formula & space group & system & functional & remark & E$_f$(defect) at E$_F$ = (E$_V$ + E$_C$)/2 for the most favorable chemical potentials [eV] \\
\hline
HgCd3S4 & P-43m & interstitial Mg & an ML model of the study of a defect (r²SCAN+rVV10, against HSE06's band edges) & further charges may be stable & 1.04 \\